At the ML-r2SCAN level, AlZn3CdGa3S10 (P-421m) (temperature: 300) shows a mean lattice thermal conductivity with one isotope of each element at 300 K by the Boltzmann equation in r2SCAN of 8.0 W/(m K).
At the ML-r2SCAN level, PbCu2SiSe3O (No. 8) shows a mean lattice thermal conductivity with one isotope of each element at 300 K by the Boltzmann equation in r2SCAN of 0.99 W/(m K).
According to ML-r2SCAN+rVV10, Mg3In2Se6 (R-3m) (at 300 K) has an isotopically pure lattice thermal conductivity of 3.18 W/(m K).
At the ML-r2SCAN level, lithium nitridotungstate (No. 137) (T = 300 K) shows an isotopically pure lattice thermal conductivity of 9.5 W/(m K).
According to ML-r2SCAN, lanthanum stannate (No. 227) (temperature: 300) has a mean lattice thermal conductivity with one isotope of each element at 300 K by the Boltzmann equation in r2SCAN of 7.2 W/(m K).
According to ML-r2SCAN, MgCrVO4 (Imma) has a mean lattice thermal conductivity with one isotope of each element at 300 K by the Boltzmann equation in r2SCAN of 32.4 W/(m K).
According to ML-r2SCAN, ditantalum pentoxide (No. 63) (T = 300 K) has an isotopically pure lattice thermal conductivity of 7.4 W/(m K).
At the ML-r2SCAN level, Sr5K4S3O16 (No. 14) shows a mean lattice thermal conductivity with one isotope of each element at 300 K by the Boltzmann equation in r2SCAN of 0.93 W/(m K).
At the ML-r2SCAN level, Na3Rb2FrP2O8 (No. 2) (T = 300 K) shows an isotopically pure lattice thermal conductivity of 0.76 W/(m K).
At the ML-r2SCAN level, PbRe5Li3O20 (No. 5) (T = 300 K) shows an isotopically pure lattice thermal conductivity of 0.62 W/(m K).
At the ML-r2SCAN level, Bi3ScTi3O12 (Pc) (at 300 K) shows an isotopically pure lattice thermal conductivity of 1.44 W/(m K).
According to ML-r2SCAN, LiSmS2 (R-3m) (at 300 K) has an isotopically pure lattice thermal conductivity of 2.15 W/(m K).
According to ML-r2SCAN+rVV10, TlAcSe2 (R-3m) (at 300 K) has an isotopically pure lattice thermal conductivity of 1.16 W/(m K).
According to ML-r2SCAN, Al5O6(LuO3) (Cmc21) has a mean lattice thermal conductivity with one isotope of each element at 300 K by the Boltzmann equation in r2SCAN of 5.7 W/(m K).
At the ML-r2SCAN+rVV10 level, Mg2Sr2P3 (No. 12) (temperature: 300) shows a mean lattice thermal conductivity with one isotope of each element at 300 K by the Boltzmann equation in r2SCAN of 3.8 W/(m K).
At the ML-r2SCAN level, Ba3Nb2O8 (C2/c) (at 300 K) shows an isotopically pure lattice thermal conductivity of 1.58 W/(m K).
At the ML-r2SCAN level, KGe2P3 (No. 160) (temperature: 300) shows a mean lattice thermal conductivity with one isotope of each element at 300 K by the Boltzmann equation in r2SCAN of 4.4 W/(m K).
At the ML-r2SCAN+rVV10 level, ZrBi2Sb10O20 (P-4b2) (at 300 K) shows an isotopically pure lattice thermal conductivity of 1.07 W/(m K).
According to ML-r2SCAN, Cu2MgSiSe4 (Pmn21) has a mean lattice thermal conductivity with one isotope of each element at 300 K by the Boltzmann equation in r2SCAN of 3.6 W/(m K).
According to ML-r2SCAN, ZnInAsTe (R3m) (at 300 K) has an isotopically pure lattice thermal conductivity of 12.4 W/(m K).
According to ML-r2SCAN, K4GdNp3O12 (Im-3m) (at 300 K) has an isotopically pure lattice thermal conductivity of 4.2 W/(m K).
According to ML-r2SCAN, FeTaAs (No. 216) (temperature: 300) has a mean lattice thermal conductivity with one isotope of each element at 300 K by the Boltzmann equation in r2SCAN of 33 W/(m K).
At the ML-r2SCAN+rVV10 level, Gd3AlS6 (Cmc21) shows a mean lattice thermal conductivity with one isotope of each element at 300 K by the Boltzmann equation in r2SCAN of 3.4 W/(m K).
According to ML-r2SCAN+U, CeBa2AsO6 (No. 12) (T = 300 K) has an isotopically pure lattice thermal conductivity of 1.95 W/(m K).
At the ML-r2SCAN level, BaLuAgTe3 (Cmcm) (temperature: 300) shows a mean lattice thermal conductivity with one isotope of each element at 300 K by the Boltzmann equation in r2SCAN of 1.17 W/(m K).
According to ML-r2SCAN+rVV10, SnIn3AlMgP6 (No. 1) (temperature: 300) has a mean lattice thermal conductivity with one isotope of each element at 300 K by the Boltzmann equation in r2SCAN of 23.0 W/(m K).
At the ML-r2SCAN level, RbAg6B2O6F (No. 62) (T = 300 K) shows an isotopically pure lattice thermal conductivity of 0.62 W/(m K).
According to ML-r2SCAN, MoCu2Te4 (No. 217) has a mean lattice thermal conductivity with one isotope of each element at 300 K by the Boltzmann equation in r2SCAN of 2.77 W/(m K).
At the ML-r2SCAN+rVV10 level, POF (Pnma) (at 300 K) shows an isotopically pure lattice thermal conductivity of 2.69 W/(m K).
According to ML-r2SCAN, LuF3 (R-3c) (at 300 K) has an isotopically pure lattice thermal conductivity of 3.20 W/(m K).
According to ML-r2SCAN, Be5Sb2Te4 (No. 62) (temperature: 300) has a mean lattice thermal conductivity with one isotope of each element at 300 K by the Boltzmann equation in r2SCAN of 25.6 W/(m K).
According to ML-r2SCAN+rVV10, Mg4HfCa9N10 (No. 6) (T = 300 K) has an isotopically pure lattice thermal conductivity of 4.6 W/(m K).